Estimates, from a fitted model

Columns: ML-estimated Young's modulus [gigapascals]; ML-estimated melting temperature T_m [kelvin]; ML-estimated mean atomic volume [Å³]; ML-estimated thermal conductivity κ [W/(m K)]
Pb2Ta | 77 1121 24 6.0
Zn$_2$Si (#225) | 121 982 17.3 12.2
VFe$_2$PO$_8$ | 126 1321 12.0 3.95
Zr$_6$Ti$_2$Sn$_3$C$_5$ | 242 2409 15.8 25.6
Ca$_2$Ti$_3$In$_3$N$_2$ (#225) | 145 1616 17.8 4.33
ZrRh2 | 235 2001 16.0 12.5
Ba$_{0.92}$Pd$_4$Sb$_{6.76}$Si$_{5.24}$ | 97 1143 22 5.8
GaFeAg2 | 90 986 15.4 22.0